Estimated by a model fitted to DFT

Crystal & Symmetry & System & Functional & Result \\
\hline
AlAs & F-43m & B migration by the interstitial mechanism, zinc-blende, charge 0 & ML-HSE06 & rate-limiting migration barrier 0.82 eV \\
β-Ga2O3 & - & Ti substituting for Ga immediately neighbouring substitutional Ti on the Ga site & ML-estimated HSE06 & energy released by the reaction Ti_Ga(0) + Ti_Ga(0) → Ti_Ga–Ti_Ga(0) 0 eV \\